Surrogate-model predictions

1. ZB GaAs, nearest-neighbour pair of Sn on the Ga sublattice and the Zr-on-Ga substitution: estimated HSE06 binding energy (positive if they attract) (Fermi level at the valence band's top) -0.27 eV
2. 4H-SiC, Pt_C substitutional defect directly beside the K-on-Si substitution: ML-HSE06 association energy for K_Si(-1) + Pt_C(+1) → K_Si–Pt_C(0) 3.63 eV
3. rock-salt MgO, substitutional Hf on the Mg site immediately neighbouring N at a site normally held by O: estimated HSE06 fixed-charge binding energy for Hf_Mg(+1) + N_O(-1) → Hf_Mg–N_O(0) 1.11 eV
4. w-AlN, Mg on Al's site next to Sc on Al's site: surrogate HSE06 charge-conserving binding energy for Mg_Al(0) + Sc_Al(0) → Mg_Al–Sc_Al(0) 0.04 eV
5. cubic Sc2O3, complex of Ta on the Sc sublattice and B at a site normally held by Sc at nearest-neighbour separation: surrogate HSE06 neutral complex dissociation energy 0.78 eV
6. cubic ZnSe, C_Se-Si_Se pair: ML-predicted HSE06 binding energy (positive if they attract) (between neutral defects) 1.45 eV
7. monoclinic ZrO2, Ge_Zr-O_Zr pair: ML-HSE06 binding energy associated with Ge_Zr(-2) + O_Zr(-2) → Ge_Zr–O_Zr(-4) 0.34 eV
8. wurtzite GaN (space group P63mc), C_N-Ca_Ga complex: ML-HSE06 binding energy for E_F pinned at the conduction band's bottom -1.16 eV
9. bixbyite In2O3 (space group Ia-3), one Ag atom in place of a host In atom paired with the Ca-on-In substitution at nearest-neighbour distance: estimated HSE06 reaction energy gain for Ag_In(+1) + Ca_In(0) → Ag_In–Ca_In(+1) 0.85 eV
10. β-Ga2O3, Sc_Ga-Zn_Ga pair: ML-HSE06 binding energy with pair and constituents neutral 0.06 eV
11. alpha-quartz SiO2 (space group P3221), one N atom in place of a host O atom in the first coordination shell of the Br_O substitutional defect: estimated HSE06 binding energy at E_F = mid-gap 1.88 eV
12. rutile GeO2 (space group P42/mnm), scandium on the germanium site paired with interstitial nickel: ML-HSE06 fixed-charge binding energy (q = -1) 0.44 eV